Predictions of a model fitted to DFT for known or invented materials (not calculations)

When tetragonal zirconium dihydride (101) with a tetragonal tungsten disilicide (001) overlayer is calculated with ML-r²SCAN+rVV10, the shortest distance across the interface is 1.88 Å.